Machine-learning estimates, not calculations

Formula, Method, Remark, Work of separation [J/m²]
cubic NbRuSb(110) on a cubic CdSe(110) substrate, ML-r²SCAN+rVV10, -, 1.66
hexagonal NbGe2(10-10) on a cubic KTaO3(110) substrate, ML-r²SCAN+rVV10, this method failed a lab check: work of separation, 1.63
cubic V(100) on a hexagonal Y5Ge3(10-10) substrate, ML-r²SCAN+rVV10, -, 2.84
cubic YIr2(110) on a tetragonal Nb3B2(110) substrate, ML-r²SCAN+rVV10, -, 4.78
Fdd2 Au2O3(110) on F-43m AlAs(110), ML-r²SCAN+rVV10, -, 3.72
TiAl(101) on YB6(111) (calcium hexaboride structure), ML-r²SCAN+rVV10, "this method has passed no lab check, and failed one on pairs that react", 3.08
P41212 TeO2(101) on I41/amd LuPO4(110), ML-r²SCAN+rVV10, -, 0.55
cubic Nb3Sn(110) on a cubic HfMo2(110) substrate, ML-r²SCAN+rVV10, -, 6.26